## a-SiO$_2$/a-HfO$_2$ heterostructure with a ternary oxide interlayer of 75 cation% Sr and 25 cation% Ra
ML-DFT (r2SCAN) results
remark: a learned potential made the glass; this method failed a lab check; the HfO2 is largely crystalline
change in threshold voltage: -1.192 V

## a-SiO$_2$/a-HfO$_2$ (Rb oxide layer, 10.9×10¹⁴ cations cm⁻²)
ML-DFT (r2SCAN) results
remark: a learned potential made the glass; this method failed a lab check; the HfO2 is largely crystalline
change in threshold voltage: -2.192 V

## a-SiO$_2$/a-HfO$_2$ heterostructure with a ternary oxide interlayer of 75 cation% La and 25 cation% Al
ML-DFT (r2SCAN) results
remark: a learned potential made the glass; this method failed a lab check; the HfO2 is largely crystalline
change in threshold voltage: -0.507 V

## a-SiO$_2$/a-HfO$_2$ (Y oxide layer, 3.6×10¹⁴ cations cm⁻²)
ML-DFT (r2SCAN) results
remark: a learned potential made the glass; this method failed a lab check; the HfO2 is largely crystalline
change in threshold voltage: -0.389 V

## a-SiO$_2$/a-HfO$_2$ heterostructure with a ternary oxide interlayer of 75 cation% Yb and 25 cation% Dy
ML-DFT (r2SCAN) results
remark: a learned potential made the glass; this method failed a lab check; the HfO2 is largely crystalline
change in threshold voltage: -0.300 V

## a-SiO$_2$/a-HfO$_2$ heterostructure with a ternary oxide interlayer of 75 cation% La and 25 cation% Lu
ML-DFT (r2SCAN) results
remark: a learned potential made the glass; this method failed a lab check; the HfO2 is largely crystalline
change in threshold voltage: -0.544 V

## amorphous SiO2/HfO2 with an oxide layer of 50% C and 50% Ca
ML-DFT (r2SCAN) results
remark: a learned potential made the glass; this method failed a lab check; the HfO2 is largely crystalline
change in threshold voltage: -0.766 V

## a-SiO$_2$/a-HfO$_2$ (Zr oxide layer, 3.6×10¹⁴ cations cm⁻²)
ML-DFT (r2SCAN) results
remark: a learned potential made the glass; this method failed a lab check; the HfO2 is largely crystalline
change in threshold voltage: -0.091 V

## a-SiO$_2$/a-HfO$_2$ heterostructure with a ternary oxide interlayer of 75 cation% Ge and 25 cation% Dy
ML-DFT (r2SCAN) results
remark: a learned potential made the glass; this method failed a lab check; the HfO2 is largely crystalline
change in threshold voltage: -0.130 V

## amorphous SiO$_2$/HfO$_2$ stack with an oxide layer whose cations are 50% cerium and 50% vanadium at a combined areal density of 10.9×10¹⁴ cm⁻²
ML-DFT (r2SCAN) results
remark: a learned potential made the glass; this method failed a lab check; the HfO2 is largely crystalline
change in threshold voltage: -0.439 V

## amorphous SiO2/HfO2 with an oxide layer of 50% Rb and 50% Pa
ML-DFT (r2SCAN) results
remark: a learned potential made the glass; this method failed a lab check; the HfO2 is largely crystalline
change in threshold voltage: -0.956 V

## amorphous SiO2/HfO2 with an oxide layer of 75% Ra and 25% Gd
ML-DFT (r2SCAN) results
remark: a learned potential made the glass; this method failed a lab check; the HfO2 is largely crystalline
change in threshold voltage: -0.967 V

## amorphous SiO2/HfO2 with an oxide layer of 75% Tm and 25% Mg
ML-DFT (r2SCAN) results
remark: a learned potential made the glass; this method failed a lab check; the HfO2 is largely crystalline
change in threshold voltage: -0.273 V

## a-SiO$_2$/a-HfO$_2$ heterostructure with a ternary oxide interlayer of 50 cation% Ga and 50 cation% Pr
ML-DFT (r2SCAN) results
remark: a learned potential made the glass; this method failed a lab check; the HfO2 is largely crystalline
change in threshold voltage: -0.331 V

## a-SiO$_2$/a-HfO$_2$ (B oxide layer, 3.6×10¹⁴ cations cm⁻²)
ML-DFT (r2SCAN) results
remark: a learned potential made the glass; this method failed a lab check; the HfO2 is largely crystalline
change in threshold voltage: -0.140 V

## a-SiO$_2$/a-HfO$_2$ heterostructure with a ternary oxide interlayer of 75 cation% Mo and 25 cation% Ce
ML-DFT (r2SCAN) results
remark: a learned potential made the glass; this method failed a lab check; the HfO2 is largely crystalline
change in threshold voltage: -0.395 V